1. a-Hf$_{0.49}$Zr$_{0.27}$Si$_{0.24}$O$_{1.66}$N$_{0.226}$: ML-r²SCAN+rVV10 (remark: a learned potential made the glass) formation energy -3.2 eV/atom
2. amorphous C40Si45N15 at 2.852 g/cm³: ML-r²SCAN+rVV10 (remark: a learned potential made the glass) formation energy 0.0 eV/atom
3. amorphous Si55Ca45 oxynitride with 31% N: ML-r²SCAN+rVV10 (remark: a learned potential made the glass) formation energy -2.6 eV/atom
4. amorphous Ta75Y15Ti10 oxide: ML-r²SCAN+rVV10 (remark: a learned potential made the glass) formation energy -3.2 eV/atom
5. amorphous 24.2Ta$_{2}$O$_{5}$-29.8HfO$_{2}$-24.8ZrO$_{2}$-21.1SiO$_{2}$ (mol%): ML-r²SCAN+rVV10 (remark: a learned potential made the glass) formation energy -3.3 eV/atom
6. a-Si$_{66}$Co$_{25}$Al$_{9}$: ML-r²SCAN (remark: a learned potential made the glass) formation energy 0.0 eV/atom
7. amorphous Zr70K17La13 oxide: ML-r²SCAN+rVV10 (remark: a learned potential made the glass) formation energy -3.6 eV/atom
8. a-Nb$_{50}$H$_{41}$W$_{9}$ (ρ = 1.590 g/cm³): ML-r²SCAN+rVV10 (remark: a learned potential made the glass) formation energy 0.0 eV/atom
9. amorphous C60H22Ge11B7 at 2.224 g/cm³: ML-r²SCAN+rVV10 (remark: a learned potential made the glass) formation energy 0.3 eV/atom
10. amorphous Zr$_{75}$Ni$_{14}$Ti$_{11}$ alloy: ML-r²SCAN (remark: a learned potential made the glass) formation energy 0.0 eV/atom
11. amorphous Co$_{72}$Ta$_{13}$Zr$_{15}$ alloy: ML-r²SCAN (remark: a learned potential made the glass) formation energy 0.0 eV/atom
12. amorphous C35Pt30Hf18Si17 oxynitride with 9% N: ML-r²SCAN+rVV10 (remark: a learned potential made the glass) formation energy -2.3 eV/atom